ML-r2SCAN meta-GGA gives monoclinic GaAuMgCa (space group C2/m, monoclinic) a magnetization M of 0.00 Bohr magnetons per atom.
ML-r2SCAN meta-GGA predicts that cubic PdRe3 (space group Pm-3m, cubic) has an interband ε2 at 5 eV of 13.